- SrGa (R-3m), (0001) surface: ML-r2SCAN+rVV10 work function φ 2.95 eV
- C1 Sc4 Se2 (No. 65): ML-r2SCAN free-carrier plasma frequency 2.77 eV
- Be2 Ir3 Mg1 (011̄2) (No. 164): ML-r2SCAN work function φ 4.69 eV
- Mg2 O3 (No. 13): ML-r2SCAN+rVV10 elastic shear modulus 80 GPa
- C3 N1 V12 (112̄3) (No. 149): ML-RPBE adsorption energy of atomic nitrogen at the GGA-RPBE level -2.66 eV
- a-Al₂₀.₁Ge₁₀.₆B₇.₂O₆₂.₁: ML-r2SCAN+rVV10 (remark: a learned potential made the glass) volumetric mass density 3.39 g cm⁻³
- Fe(110) on top of Cu₂ZnSnS₄(100): ML-r2SCAN+rVV10 (remark: this method failed a lab check) work per unit area to separate the interface into two free surfaces 2.46 J/m2
- amorphous arsenic-antimony-selenium (16 at.% As, 33 at.% Sb and 51 at.% Se): ML-r2SCAN+rVV10 (remark: a learned potential made the glass) volumetric mass density 5.13 g cm⁻³